# A fitted model's guesses for possibly hypothetical materials

In0.625Ga0.375P/GaAs0.0625Sb0.9375 on InP(001) by ML-HSE06 with spin–orbit coupling (remark: this method failed a lab check) -> electron barrier from the first layer into the second 0.42 eV
AlAs0.8125P0.1875/Al0.25Ga0.75As0.0625P0.9375 on In0.1875Al0.8125P(001) by ML-HSE06 with spin–orbit coupling (remark: this method failed a lab check) -> electron barrier from the first layer into the second 0.18 eV
InxGa1−xAs (x = 0.25)/In0.75Ga0.25As0.625P0.375, coherently strained to (001)-oriented In0.5Al0.5As by ML-HSE06 with spin–orbit coupling (remark: this method failed a lab check) -> electron barrier from the first layer into the second 0.01 eV
Hg0.3125Zn0.375Cd0.3125S/GaAs, coherently strained to (110)-oriented GaAs by ML-HSE06 with spin–orbit coupling (remark: this method failed a lab check) -> electron barrier from the first layer into the second 0.65 eV
ZnxCd1−xSe (x = 0.375)/InxAl1−xAs (x = 0.75), coherently strained to (001)-oriented AlAs0.25Sb0.75 by ML-HSE06 with spin–orbit coupling (remark: this method failed a lab check) -> electron barrier from the first layer into the second -0.06 eV
AlxGa1−xSb (x = 0.25)/InxGa1−xSb (x = 0.625), coherently strained to (001)-oriented GaSb by ML-HSE06 with spin–orbit coupling (remark: this method failed a lab check) -> electron barrier from the first layer into the second -0.37 eV
In0.375Ga0.625As0.375P0.625/InxAl1−xP (x = 0.125), coherently strained to (001)-oriented AlAs0.8125P0.1875 by ML-HSE06 with spin–orbit coupling (remark: this method failed a lab check) -> electron barrier from the first layer into the second -0.20 eV
ZnxCd1−xSe (x = 0.5)/InP, coherently strained to (001)-oriented AlP by ML-HSE06 with spin–orbit coupling (remark: this method failed a lab check) -> electron barrier from the first layer into the second 0.07 eV
InxAl1−xP (x = 0.75)/In0.3125Al0.6875As0.4375Sb0.5625, coherently strained to (001)-oriented GaSb by ML-HSE06 with spin–orbit coupling (remark: this method failed a lab check) -> electron barrier from the first layer into the second 0.47 eV
InxGa1−xAs (x = 0.8125)/Al0.375Ga0.625As0.75Sb0.25, coherently strained to (001)-oriented InAs0.25P0.75 by ML-HSE06 with spin–orbit coupling (remark: this method failed a lab check) -> electron barrier from the first layer into the second 0.73 eV
Al0.25Ga0.75As0.125Sb0.875/In0.375Al0.625As0.6875P0.3125, coherently strained to (110)-oriented InP by ML-HSE06 with spin–orbit coupling (remark: this method failed a lab check) -> electron barrier from the first layer into the second -0.08 eV
In0.1875Al0.125Ga0.6875N/Al0.125Ga0.875N on Al0.5625Ga0.4375N(10−10) by ML-HSE06 with spin–orbit coupling (remark: this method failed a lab check) -> electron barrier from the first layer into the second 0.52 eV